formula; space group; functional; remark; result
amorphous Sb85Ta8Y7 oxide; -; ML-r2SCAN; a learned potential made the glass; predicted bandgap with tail states 2.6 eV
CsCd4As3; P4/mmm; ML-r2SCAN; -; static dielectric constant ε_0 24